Estimated by a model fitted to DFT

Q: What does ML-r2SCAN give for La migration by the vacancy mechanism in SiC [P63mc] (4H, on C's site, paired with a vacancy of C, charge -2)?
A: The migration barrier is 4.33 eV.